1. SrSnS3 (space group Pnma, No. 62), neutral S vacancy, S-rich regime: ML-r²SCAN+rVV10 formation energy 1.85 eV
2. Sn4As3 (space group R-3m, No. 166), neutral As vacancy, As-rich regime: ML-r²SCAN+rVV10 formation energy 1.24 eV
3. ordered Ga2CSe0.5S0.5 (space group P31, No. 144), neutral C vacancy, C-rich regime: ML-r2SCAN meta-GGA formation energy 2.23 eV
4. Rh5B2 (space group C2/c, No. 15), neutral Rh vacancy, Rh-rich regime: ML-r2SCAN meta-GGA formation energy 1.35 eV
5. Ga2AgP2 (space group C2/m), neutral P vacancy, P-rich: ML-r2SCAN meta-GGA formation energy 1.84 eV
6. YHf2Ga4 (space group I4/mmm), neutral Hf vacancy, Hf-rich: ML-r2SCAN meta-GGA formation energy 2.34 eV
7. CaLa4Si4Ni2 (space group P21/m, No. 11), neutral Ni vacancy, Ni-rich regime: ML-r2SCAN meta-GGA formation energy 1.13 eV
8. Zr2Ge3 (space group Pmmn), neutral Ge vacancy, Ge-rich: ML-r2SCAN meta-GGA formation energy 1.01 eV
9. IrPtGa3 (space group Pnc2, No. 30), neutral Pt vacancy, Pt-rich regime: ML-r2SCAN meta-GGA formation energy 1.87 eV
10. Zr23NbN12 (space group Pmm2, No. 25), neutral N vacancy, N-rich regime: ML-r2SCAN meta-GGA formation energy 3.57 eV
11. Mn3Bi6SbTe14AsS (space group Pmna, No. 53), neutral S vacancy, S-rich regime: ML-r2SCAN meta-GGA formation energy 1.86 eV
12. PtRu3 (space group Pm-3m, No. 221), neutral Ru vacancy, Ru-rich regime: ML-r2SCAN meta-GGA formation energy 1.55 eV
13. Ge5Ga5S2 (space group C2/m), neutral S vacancy, S-rich: ML-r²SCAN+rVV10 formation energy 3.00 eV
14. TaTi2 (space group P6/mmm, No. 191), neutral Ti vacancy, Ti-rich regime: ML-r2SCAN meta-GGA formation energy 2.35 eV
15. ScTiN (space group R-3m), neutral N vacancy, N-rich: ML-r2SCAN meta-GGA formation energy 4.74 eV
16. MgP2O6 (space group C2/c, No. 15), neutral O vacancy, O-rich regime: ML-r2SCAN meta-GGA formation energy 4.31 eV